Estimated by a model fitted to DFT

Calculations on a nearest-neighbor pair of Te substituting for O and substitutional Se on the O sublattice in α-Al2O3 with ML-HSE06 (remark: shallow levels aren't counted) yield a distance of the +4/+3 level below the conduction band of 7.33 eV.

Calculations on the nearest-neighbour configuration of Si substituting for C and an interstitial Ni atom in 4H-SiC with ML-HSE06 (remark: shallow levels aren't counted) yield a transition level for +2/+1 relative to the VBM of 0.65 eV.

Calculations on mobile interstitial As in charge state +3 in HfO2 (Pca21) (polar orthorhombic) with ML-r2SCAN yield a migration barrier of 2.13 eV.

With ML-predicted r2SCAN, we obtain for the Cd_Ga-V_Ga pair [-4] in wurtzite GaN a migration barrier of 2.22 eV.

With ML-predicted HSE06, we obtain for Ga on the Ge sublattice in the first coordination shell of P at a site normally held by Si in zinc-blende SiGe (F-43m) (an ordered alloy) a binding energy (positive if they attract) (Fermi level at mid-gap) of 0.63 eV.

With ML-HSE06, we obtain for Sr on Al's site next to interstitial Ni in wurtzite AlN an association energy for Sr_Al(-1) + Ni_i(+1) → Sr_Al–Ni_i(0) of 1.02 eV.

Calculations on S at a site normally held by O adjacent to Hf on the Si sublattice in orthorhombic Si2N2O with ML-predicted HSE06 yield a neutral-state association energy of 0.26 eV.

With ML-predicted HSE06, we obtain for a Co_i interstitial beside silver replacing a silicon atom in diamond cubic Si (Fd-3m) (remark: shallow levels aren't counted) a thermodynamic 0/-1 level above the valence band of 0.8 eV.

With estimated HSE06, we obtain for As on O's site next to Ti on Be's site in wurtzite BeO a pair binding energy (As_O(-1) + Ti_Be(+1) → As_O–Ti_Be(0)) of 2.01 eV.

With ML-HSE06, we obtain for mobile interstitial Br in charge state +3 in BAs (F-43m) (zinc-blende) a long-range migration barrier of 2.33 eV.

With ML-estimated r2SCAN, we obtain for interstitially diffusing Si in the +2 charge state in ZrO2 (monoclinic) a migration enthalpy of 2.64 eV.

Calculations on the F_P-O_P pair in zinc-blende InP with ML-HSE06 (remark: shallow levels aren't counted) yield a thermodynamic charge transition level (+1/0) from the valence band of 1.18 eV.

With ML-estimated HSE06, we obtain for a Mg atom occupying a Si site paired with a Mo_Hf substitution in hafnon, HfSiO4 a binding energy (positive if they attract) (Fermi level at the conduction band's bottom) of -1.79 eV.

With surrogate HSE06, we obtain for the Cu_B-S_N pair in zinc-blende BN a stabilization energy of the pair in Cu_B(-1) + S_N(+1) → Cu_B–S_N(0) of 1.33 eV.

Calculations on P substituting for Ga with Mg on the Ga sublattice as its nearest neighbour in zinc-blende GaAs with ML-HSE06 (remark: shallow levels aren't counted) yield a transition level above valence band (+1/0) of 1.1 eV.

Calculations on a single H interstitial immediately neighbouring Ca substituting for Si in beta-Si3N4 with ML-HSE06 yield a binding energy (positive if they attract) (Fermi level at mid-gap) of 2.45 eV.